Crystal	Functional	Remark	Predicted optical band gap Eg from the Tauc plot [eV]
amorphous Ti46Nb44Mg10 oxide	ML-r2SCAN with HSE06's shift	a learned potential made the glass; this method failed a lab check	4.12
amorphous Si₀.₆₂P₀.₃₈O₁.₈₅N₀.₂₃	ML-r2SCAN with HSE06's shift	a learned potential made the glass; this method failed a lab check	6.58
amorphous Zr₀.₆Al₀.₂₂Hf₀.₁₈O₁.₆₂N₀.₁₈	ML-r2SCAN with HSE06's shift	a learned potential made the glass; this method failed a lab check	4.19
amorphous Si₀.₆₆B₀.₂₅Zr₀.₀₉O₁.₄₁N₀.₃₁	ML-r2SCAN with HSE06's shift	a learned potential made the glass; this method failed a lab check	4.90